# Learned estimates of DFT results for known or invented materials

Crystal; Space group; Method; Remark; Result
Fe3Ir/a-HfO2, interfacial oxygen 4.5 nm⁻²; -; ML-DFT-r2SCAN; "a learned potential made the glass; this method failed a lab check"; metal gate effective work function 4.92 eV
ZrTeS4; C2/m; ML-r2SCAN+rVV10; -; effective mass (holes) 0.44 m_e
film of a-Zr0.7Ti0.3O2 on Ga2AsSb; -; ML-r2SCAN with hybrid band edges; "a learned potential made the glass; this method failed a lab check"; Ec(Zr0.7Ti0.3O2) - Ec(Ga2AsSb) 1.58 eV
HfMnO4; I41md; ML-DFT-r2SCAN; -; compression modulus 226 GPa